## 1L arsenene in contact with Au(110)
ML-r2SCAN+rVV10 with HSE06 band edges results
remark: this method failed a lab check
n-type barrier height: 0.65 eV

## 1L MoS2 in contact with As(0001)
ML-r2SCAN+rVV10 results
rigid work of separation: 0.28 J m⁻²

## CsKNi2F6 (Fdd2), (100) surface
ML-r2SCAN+U+rVV10 results
surface energy per unit area: 0.55 J m⁻²

## amorphous WSiHfOx (W:Si:Hf = 60:34:6)
ML-r2SCAN with HSE06's shift results
remark: a learned potential made the glass; this method failed a lab check
estimated Tauc band gap: 4.21 eV

## Ca16In5Si7Rh21Au3 (Pmmn)
ML-PBEsol results
electrical resistivity at 300 K: 42.2 uOhm cm

## Ta2Ir2CuSb (I-42d)
ML-r2SCAN results
K_0: 217 GPa

## Ca2GdYO5 (P-31m)
ML-r2SCAN results
formation energy per atom: -3.45 eV per atom

## CuAg2C6N15 (Im-3m)
ML-r2SCAN results
remark: without LO-TO splitting
highest Γ-point phonon frequency: 2289 cm⁻¹

## Ga(010) on KBr(001)
ML-r2SCAN+rVV10 with HSE06 band edges results
n-type barrier height: 3.09 eV

## Ru2SiO7 (P2221)
ML-r2SCAN+rVV10 results
formation energy per atom: -1.57 eV per atom

## Ca2GeSe3 (Cm), interstitial Ca (Ca_{i}), optimal growth conditions for forming the defect
ML-r2SCAN+rVV10 with HSE06 band edges results
remark: further charges may be stable
E_form (E_F at midgap): 3.16 eV

## α-chromium, single tungsten impurity atom
ML-r2SCAN results
enthalpy of solution from the pure element: 0.78 eV

## ZrCoBi (F-43m), Bi-site C (C_{Bi})
ML-HSE06 results
remark: further charges may be stable
(0/1-) charge transition level above the VBM: 0.52 eV

## amorphous La52Ge6Se42
ML-r2SCAN results
remark: a learned potential made the glass
static dielectric constant: 23.3

## calcium selenide (CaSe) (Fm-3m)
ML-r2SCAN+rVV10 results
remark: without LO-TO splitting
highest Γ-point phonon frequency: 190 cm⁻¹

## Ga2ScO3N (R3m), (10-17) slab
ML-r2SCAN results
surface energy per unit area: 1.44 J m⁻²

## Zn2Ni2Ga (P4/mbm), (201) slab
ML-r2SCAN results
WF: 4.60 eV

## CdBe3Te4 (P-43m)
ML-r2SCAN+rVV10 results
average linear thermal expansivity at room temperature: 8.2 ×10⁻⁶ K⁻¹

## amorphous Al59Si30Y11 oxynitride with 45% N
ML-r2SCAN with HSE06's shift results
remark: a learned potential made the glass; this method failed a lab check
estimated Tauc band gap: 4.70 eV

## K2SeS4 (C2/c)
ML-r2SCAN results
G-modulus: 7.7 GPa

## Fm-3m Li2Se(110) on Pbca PdSe2(001)
ML-r2SCAN+rVV10 with HSE06 band edges results
E_v(Li2Se) - E_v(PdSe2): -0.80 eV

## Ti2Al (I4/mcm)
ML-r2SCAN, quasi-harmonic to first order results
r²SCAN orientation-averaged coefficient of linear thermal expansion at room temperature: 8.9 ×10⁻⁶ K⁻¹

## YP(100) [Fm-3m]/K2Pt(110) [Fm-3m] interface
ML-r2SCAN+rVV10 with HSE06 band edges results
remark: this method failed a lab check
n-type barrier height: 0.55 eV

## Au(111) [Fm-3m]/Cu3TaSe4(110) [P-43m] interface
ML-r2SCAN+rVV10 with HSE06 band edges results
remark: this method failed a lab check
n-type barrier height: 1.44 eV

## Ba6HfO8 (Fm-3m)
ML-r2SCAN results
average LTC at room temperature excluding isotope scattering, from r2SCAN Boltzmann transport calculations: 1.79 W/m-K

## 1L WSi2N4 in contact with NbSe2
ML-r2SCAN+rVV10 with HSE06 band edges results
remark: this method failed a lab check
n-type barrier height: 2.36 eV

## junction between CdSe and Al0.3125Ga0.6875Sb, strained to AlAs (001)
ML-HSE06 with spin–orbit coupling results
remark: this method failed a lab check
E_c(Al0.3125Ga0.6875Sb) - E_c(CdSe): 0.83 eV

## BaBi2O4 (C2/m), Bi-site Ni (Ni_{Bi})
ML-HSE06 results
remark: further charges may be stable
(1+/0) charge transition level above the VBM: 0.53 eV

## C2/m NbSb2(10-1) on Cmce Ba5Sb4(201)
ML-r2SCAN+rVV10 with HSE06 band edges results
remark: this method failed a lab check
n-type barrier height: 0.45 eV

## La14Nb3Co7N16 (P2/m), (014) slab
an ML model of the study of adsorption in HSE06+D4 (starting from r2SCAN's structures) results
adsorption energy of fluorine from HSE06 with the D4 dispersion correction: -2.77 eV

## Ca2Co(OH)6 (P21/c)
ML-r2SCAN+U results
electron band mass: 14.6 m0

## monolayer MoSi2N4 on Td-MoTe2
ML-r2SCAN+rVV10 with HSE06 band edges results
remark: this method failed a lab check
n-type barrier height: 1.03 eV